ML estimates for materials that may not exist (not calculations):

Within ML-r²SCAN + spin-orbit coupling, tetragonal KNa$_2$AsN$_2$ in I4/mmm, no. 139 is found to have a spin-splitting strength α in the conduction band of 0.0000 eV Å.

Within ML-r²SCAN + spin-orbit coupling, Sr2AuO2F in R-3m is found to have a spin-splitting strength α in the conduction band of 0.0000 eV Å.

orthorhombic gadolinium indate was studied in ML-r²SCAN + spin-orbit coupling, where its spin-splitting strength α in the conduction band equals 0.0000 eV Å.

triclinic KAlH$_4$P$_4$O$_{14}$ in P-1, no. 2 was studied in ML-r²SCAN + spin-orbit coupling, where its spin-splitting strength α in the conduction band equals 0.0000 eV Å.

monoclinic P$_4$Au$_3$ in C2/c, no. 15 was studied in ML-r²SCAN + spin-orbit coupling, where its spin-splitting strength α in the conduction band equals 0.0000 eV Å.

Within ML-r²SCAN + spin-orbit coupling, monoclinic Ca$_3$As$_2$ (calcium arsenide) in C2/m, no. 12 is found to have a spin-splitting strength α in the conduction band of 0.0000 eV Å.

Within ML-r²SCAN + spin-orbit coupling, triclinic C$_{14}$H$_{30}$N$_8$Te$_4$Pt in P-1, no. 2 is found to have a spin-splitting strength α in the conduction band of 0.0000 eV Å.

Within ML-r²SCAN + spin-orbit coupling, tetragonal Ba$_4$SnAs$_4$ in P4$_2$/nmc, no. 137 is found to have a spin-splitting strength α in the conduction band of 0.0000 eV Å.

monoclinic ordered Sn$_{0.5}$Si$_{0.5}$PO$_4$ in C2/m, no. 12 was studied in ML-r²SCAN + spin-orbit coupling, where its spin-splitting strength α in the conduction band equals 0.0000 eV Å.

cubic ordered Rb$_2$PoI$_{1.5}$Br$_{4.5}$ in Fm-3m, no. 225 was studied in ML-r²SCAN + spin-orbit coupling, where its spin-splitting strength α in the conduction band equals 0.0000 eV Å.

monoclinic RbKZrTe$_3$ in C2/m, no. 12 was studied in ML-r²SCAN + spin-orbit coupling, where its spin-splitting strength α in the conduction band equals 0.0000 eV Å.

Within ML-r²SCAN + spin-orbit coupling, rhombohedral Lu$_2$GeI$_2$ in R-3m, no. 166 is found to have a spin-splitting strength α in the conduction band of 0.0000 eV Å.